Estimated by a model fitted to DFT

ML-r²SCAN+rVV10 predicts that the cubic TiC (100)/B1 HoN (100) interface (remark: this method failed a lab check: work of separation) has a W_sep of 1.27 J m⁻².